Learned estimates of DFT results for materials that may not exist (not first-principles results).

Formula & Method & Remark & Unrelaxed work of separation [J/m²] \\
\hline
Cu₃Ta gate on HfO₂ & ML-r2SCAN meta-GGA & a learned potential made the glass & 1.54 \\
crystalline Hf₃PtN₄ gate on HfO₂, with 7 O/nm² at the interface & ML-r2SCAN meta-GGA & a learned potential made the glass & 4.82 \\